{"formula": "amorphous Se40W36Sn24", "xc": "ML-r²SCAN with HSE06's shift", "remark": "a learned potential made the glass; this method failed a lab check", "predicted band gap energy by the Tauc method [eV]": 1.52}
{"formula": "interface between amorphous Si0.7Be0.3O1.7 and GaN", "xc": "ML-r²SCAN with hybrid band edges", "remark": "a learned potential made the glass; this method failed a lab check", "electron barrier height [eV]": 4.10}
{"formula": "CdBiO3", "sg": "R3, No. 146", "xc": "ML-DFT-r2SCAN", "average electron effective mass [m₀]": 1.44}
{"formula": "La2CuSbS5(010) surface", "sg": "Ima2, No. 46", "case": "from the bulk band edges", "xc": "ML-DFT-HSE06", "ionisation energy [eV]": 6.03}